Estimates from a network trained on simulations for real and hypothetical materials (not first-principles results)

[ML-r2SCAN+rVV10 with HSE06 band edges] AuCl (gold(I) chloride) (space group I4₁/amd), S dopant on a Cl site (remark: further charges may be stable): (-1/0) charge transition level above the VBM = 1.1 eV
[ML-DFT (r2SCAN)] Hf₃Mg₈Pd₅ (space group P3̄m1): E_f = -0.4 eV atom⁻¹